Estimates, from a fitted model

Columns: ML-estimated bandgap [electron volts]; ML-estimated bulk modulus K [GPa]; ML-estimated enthalpy of formation ΔH_f [eV per atom]; ML-estimated Debye temperature [K]; ML-estimated highest Γ-point phonon frequency [cm^-1]
Zn0.36Mn0.64Ga2Se4 | 2.45, 46, -0.80, 236, 282
KZn4Sb3 | 0.39, 31, -0.23, 155, 184
I4/mcm RbAgBr2 | 3.45, 20, -1.26, 135, 135
Mn3CSe3 | 1.96, 40, -0.45, 219, 688
Sr2Mn2Sb2S0.05O0.95 | 0.72, 49, -1.27, 248, 404
C2/c BaMnGe2O6 | 3.23, 80, -2.32, 371, 877
DyBiAs2O8 | 3.72, 120, -2.02, 369, 879
GaSb0.4As0.6 | 0.80, 67, -0.32, 305, 261
Sr2ZnP2 | 1.68, 52, -1.04, 314, 294
Li2MnGe0.03Sn2.97S8 | 1.41, 48, -0.82, 282, 377
KFeTe2 | 0.53, 20, -0.58, 158, 237
Cmcm RbY2AlSe4 | 1.93, 40, -1.77, 217, 293
Rb10Co3Sn4S16 | 1.95, 23, -1.05, 189, 386
HAg2SbSe4 | 1.42, 30, -0.13, 154, 924
Sr2Sn0.05Mn0.95Si2O7 | 4.61, 100, -3.15, 451, 1019
Br6KRb2Y | 5.18, 14, -2.13, 138, 207